Surrogate-model predictions for possibly hypothetical materials (not simulated directly):

formula; symmetry; system; theory; isotopically pure lattice thermal conductivity [W/(m K)]
GaCl₂F; Pnna, orthorhombic; T = 300 K; ML-r2SCAN; 1.35
LaSb3S6; P21/m; at 300 K; ML-r²SCAN+rVV10; 1.43